Rough figures, taken from calculations and perturbed at random

Calculations on C on Al's site next to C on O's site in alpha-Al2O3 (R-3c) with approximate hybrid DFT (HSE06) (remark: C_Al–C_O(+5) may not be converged; the host may rearrange around C_Al–C_O(+5); C_O(+4) may not be converged; a level of C_Al–C_O may be missing) yield a binding energy (positive if they attract) (C_Al(+1) + C_O(+4) → C_Al–C_O(+5)) of 2.81 eV.
Calculations on S migration by the interstitial mechanism in HfO2 (P21/c) (monoclinic, charge -2) with approximate hybrid DFT (HSE06) (remark: r2SCAN's barrier changed by +0.62 eV from the smaller supercell to the larger, so it may not be converged in the cell's size; The r2SCAN search in 240 sites also met a path whose top is at only about 1.2 eV) yield a migration barrier (within the (1 0 0) plane) of 1.59 eV.